Neural-network predictions for possibly hypothetical materials (not simulated directly)

We ran ML-r2SCAN+rVV10 on ordered Ba1.5Sr1.5YAs3 (#15) and found that its predicted band gap is 0.94 eV.
When SnInNaSe4 (#82) is calculated with ML-TASK, the predicted band gap is 2.75 eV.
We ran ML-r2SCAN+rVV10 on CaTa2UN6 (P21/c) and found that its predicted band gap is 1.25 eV.
When TiPuSr2O6 (#12) is calculated with ML-r2SCAN meta-GGA, the predicted band gap is 0.89 eV.
When Zn3Cu5 (#123) is calculated with ML-r2SCAN meta-GGA, the predicted band gap is 0.00 eV.
When TlRb3KF10 (#143) is calculated with ML-r2SCAN meta-GGA, the predicted band gap is 1.32 eV.
We ran ML-r2SCAN meta-GGA on AlAuNb2 (#123) and found that its predicted band gap is 0.00 eV.
We ran ML-r2SCAN+rVV10 on C12H11Br2HgNO3 (#2) and found that its predicted band gap is 2.64 eV.
When MgSc (#129) is calculated with ML-r2SCAN meta-GGA, the predicted band gap is 0.00 eV.
When Al3In2Ir4 (#139) is calculated with ML-r2SCAN meta-GGA, the predicted band gap is 0.00 eV.
When PdAgSb (#129) is calculated with ML-r2SCAN meta-GGA, the predicted band gap is 0.00 eV.
We ran ML-r2SCAN+rVV10 on YSrRbSe2O10 (#82) and found that its predicted band gap is 4.14 eV.